A fitted model's guesses for materials that may not exist.

ML-r²SCAN run on Hf₃Sc₂Zn₁₂Cr₃₀Ga₁₈ (space group No. 166) finished: spin polarisation of current = 6 %
ML-r²SCAN run on V₆NiAs (space group No. 25) finished: spin polarisation of current = -8 %